Estimated by a model fitted to DFT

With ML-r2SCAN+rVV10, we obtain for Fm-3m Ir(111) on P-62m NaO(0001) (remark: this method failed a lab check: work of separation) a work of interfacial separation of 1.03 J/m^2. Calculations on P63/mmc lutetium(10-10)/I41/amd titanium dioxide (112) with ML-r2SCAN+rVV10 (remark: this method failed a lab check: work of separation) yield a work of interfacial separation of 2.9 J/m^2. Calculations on Fmmm Rb2P3(111) on R3m GeTe(11-20) with ML-r2SCAN+rVV10 yield a work of interfacial separation of 0.49 J/m^2. With ML-r2SCAN+rVV10, we obtain for R-3m bismuth(01-12)/P4/mmm MnIr(101) a work of interfacial separation of 1.98 J/m^2. With ML-r2SCAN+rVV10, we obtain for Fd-3m LiGa(111) on P63/mmc MoSe2(0001) (remark: this method failed a lab check: work of separation) a work of interfacial separation of 0.52 J/m^2. Calculations on R-3m cadmium cyanamide (01-12)/Fm-3m magnesium sulfide (100) with ML-r2SCAN+rVV10 yield a work of interfacial separation of 0.48 J/m^2. With ML-r2SCAN+rVV10, we obtain for Pm-3m YMg(100)/R-3m KLaO2(0001) (remark: this method failed a lab check: work of separation) a work of interfacial separation of 0.26 J/m^2. Calculations on F-43m boron arsenide (110)/Fmmm Cs2P3(001) with ML-r2SCAN+rVV10 yield a work of interfacial separation of 0.3 J/m^2. With ML-r2SCAN+rVV10, we obtain for Pm-3m CoGa(111)/Fd-3m silicon(111) (remark: this method failed a lab check: work of separation) a work of interfacial separation of 4.56 J/m^2. With ML-r2SCAN+rVV10, we obtain for P63/m silicon nitride (0001)/P-3m1 magnesium chloride (0001) a work of interfacial separation of 0.25 J/m^2. Calculations on Sc(0001) on Ta-ended Ta2AlC(0001) (211 MAX structure) with ML-r2SCAN+rVV10 (remark: this method has passed no lab check, and failed one on pairs that react) yield a work of separation (WoS) of 3.75 J/m^2. With ML-r2SCAN+rVV10, we obtain for Fm-3m holmium monosulfide (100)/P-43m Cu3VS4(100) (remark: this method failed a lab check: work of separation) a work of interfacial separation of 1.21 J/m^2. Calculations on R32 trinickel diselenide (10-11)/P6/mmm zirconium diboride (11-20) with ML-r2SCAN+rVV10 yield a work of interfacial separation of 2.46 J/m^2. Calculations on Pm-3m NdHg(110)/I4/mmm TiGa3(112) with ML-r2SCAN+rVV10 yield a work of interfacial separation of 2.08 J/m^2. With ML-r2SCAN+rVV10, we obtain for P63/mmc strontium(10-11)/Cmcm CaAg(010) a work of interfacial separation of 0.89 J/m^2. Calculations on Pm-3m LiTl(110)/Pm-3m tetrairon nitride (110) with ML-r2SCAN+rVV10 yield a work of interfacial separation of 1.78 J/m^2.